Estimated by a model fitted to DFT

## diamond cubic Si, tellurium–manganese defect pair (Te_Si–Mnᵢ)
ML-HSE results
remark: shallow levels aren't counted
transition level below conduction band (+2/+1): 0.84 eV

## bixbyite In₂O₃ in Ia-3, diffusion of interstitial platinum, q=0
surrogate HSE results
migration barrier: 1.38 eV

## rutile O₂Sn, aluminum–silicon defect pair (Al_Sn–Si_Sn)
surrogate HSE results
remark: shallow levels aren't counted
transition level above valence band (+2/+1): 0.07 eV

## ordered ferroelectric Hf₀.₅Zr₀.₅O₂ in Pc, diffusion of interstitial chromium, q=+3
surrogate r²SCAN results
migration barrier: 2.73 eV

## ZnS in F-43m, Sr migration by the interstitial mechanism, zinc-blende, charge +2
surrogate r²SCAN results
migration barrier: 1.19 eV

## diamond-cubic Ge, hydrogen–nitrogen defect pair (Hᵢ–Nᵢ)
surrogate HSE results
binding energy (positive if they attract) (H_i(+1) + N_i(-1) → H_i–N_i(0)): 2.24 eV

## cubic AsGa, boron–sulfur defect pair (B_Ga–S_As)
surrogate HSE results
binding energy (positive if they attract) (B_Ga(0) + S_As(+1) → B_Ga–S_As(+1)): -0.27 eV

## cubic InP in F-43m, vacancy–sodium defect pair (V_In–Naᵢ)
ML-predicted HSE results
remark: shallow levels aren't counted
transition level above valence band (+1/0): 0.19 eV

## quartz-type GeO₂, aluminum–magnesium defect pair (Al_Ge–Mg_Ge)
ML-predicted HSE results
remark: shallow levels aren't counted
transition level above valence band (-2/-3): 4.3 eV

## alpha-Al₂O₃ in R-3c, zirconium–cobalt defect pair (Zr_Al–Coᵢ)
ML-HSE results
binding energy (positive if they attract) (Fermi level at the conduction band's bottom): 1.3 eV

## monoclinic HfO2 in P21/c, interstitial Fe next to interstitial H
ML-HSE results
binding energy (positive if they attract) (between neutral defects): 1.86 eV

## zinc-blende TeZn in F-43m, migration of the C_Te–V_Te pair, q=+2
ML-estimated HSE results
migration barrier: 1.71 eV

## zinc-blende GaP in F-43m, migration of the K_Ga–V_Ga pair, q=-5
ML-estimated HSE results
migration barrier: 2.37 eV

## quartz (O₂Si) in P3₂21, oxygen–oxygen defect pair (O_Si–Oᵢ)
estimated HSE results
binding energy (positive if they attract) (between neutral defects): 3.74 eV

## InGaZnO4 in P2/m, P on O's site next to Sn on In's site, an ordered alloy
ML-predicted HSE results
remark: shallow levels aren't counted
transition level above valence band (+4/+2): 1.04 eV

## molybdenite (MoS₂) in P6₃/mmc, fluorine–sodium defect pair (F_S–Naᵢ)
ML-estimated HSE results
binding energy (positive if they attract) (Fermi level at the conduction band's bottom): 0.73 eV